Machine-learning estimates, not calculations

We ran ML-predicted r2SCAN+rVV10 on Fm-3m Pd(100) on Fm-3m SrF2(110) (remark: this method failed a lab check: work of separation) and found that its work of separation is 0.65 J/m².